Surrogate-model predictions

ZnGa2Se4(100) grown on CaGeN2(001) by ML-predicted r²SCAN+rVV10 → separation work 1.3 J/m²
TaAs(103) grown on Zn3Mo2O9(001) by ML-predicted r²SCAN+rVV10 (remark: this method failed a lab check: work of separation) → separation work 0.7 J/m²
Ta3N5(001) grown on GeF2(100) by ML-predicted r²SCAN+rVV10 → separation work 1.4 J/m²
Fm-3m Cu(100) on Fm-3m Ag(111) by ML-predicted r²SCAN+rVV10 → separation work 2.8 J/m²
FeCo(110) grown on PbS(110) by ML-predicted r²SCAN+rVV10 (remark: this method failed a lab check: work of separation) → separation work 1.8 J/m²
Au(111) grown on Pd7Se2(100) by ML-predicted r²SCAN+rVV10 → separation work 2.3 J/m²
Pnma Co2Si(100) on Im-3m Ta(100) by ML-predicted r²SCAN+rVV10 → separation work 6.1 J/m²
Nb3Se4(10-10) grown on Rh(111) by ML-predicted r²SCAN+rVV10 → separation work 2.2 J/m²
PdGe(111) grown on CoGa(111) by ML-predicted r²SCAN+rVV10 → separation work 3.5 J/m²
Ni(111) on CoSi(110) (FeSi structure) by ML-predicted r²SCAN+rVV10 (remark: this method has passed no lab check, and failed one on pairs that react) → ideal work of separation (W_sep) 3.9 J/m²
Fm-3m YH2(110) on Fm-3m Pt(111) by ML-predicted r²SCAN+rVV10 → separation work 3.3 J/m²
NdPt2(110) grown on RuO2(100) by ML-predicted r²SCAN+rVV10 → separation work 3.4 J/m²
Bi(0001)/ZrO2(110) (polar orthorhombic hafnia type) by ML-predicted r²SCAN+rVV10 (remark: this method failed a lab check: a work of adhesion's change between two substrates) → ideal work of separation (W_sep) 0.5 J/m²
YH2(111) grown on Sb(0001) by ML-predicted r²SCAN+rVV10 → separation work 0.9 J/m²
Au(110) grown on YPd3(111) by ML-predicted r²SCAN+rVV10 → separation work 2.8 J/m²
Os(0001) on CdF2(110) (fluorite structure) by ML-predicted r²SCAN+rVV10 (remark: this method failed a lab check: a work of adhesion's change between two substrates) → ideal work of separation (W_sep) 1.3 J/m²
Ti(0001)/W5Si3-type Mo5Si3(101) by ML-predicted r²SCAN+rVV10 (remark: this method has passed no lab check, and failed one on pairs that react) → ideal work of separation (W_sep) 4.9 J/m²
TiW(111) [bcc (111)] grown on TlBiS2(10-11) by ML-predicted r²SCAN+rVV10 (remark: this method failed a lab check: work of separation) → separation work 2.1 J/m²
Co2FeAl(111) grown on LaInO3(001) by ML-predicted r²SCAN+rVV10 (remark: this method failed a lab check: work of separation) → separation work 2.2 J/m²
TiAl(101)/orthorhombic perovskite-type LaScO3(100) by ML-predicted r²SCAN+rVV10 (remark: this method failed a lab check: a work of adhesion's change between two substrates) → ideal work of separation (W_sep) 1.8 J/m²
PbTe(100) grown on ZnAs(100) by ML-predicted r²SCAN+rVV10 → separation work 0.4 J/m²
PdCoO2(0001) grown on Fe2B(211) by ML-predicted r²SCAN+rVV10 → separation work 4.9 J/m²
RuAl(111) grown on KDyS2(0001) by ML-predicted r²SCAN+rVV10 (remark: this method failed a lab check: work of separation) → separation work 0.9 J/m²
Al3Sc(111)/sinoite-type Si2N2O(110) by ML-predicted r²SCAN+rVV10 (remark: this method failed its lab check) → ideal work of separation (W_sep) 1.9 J/m²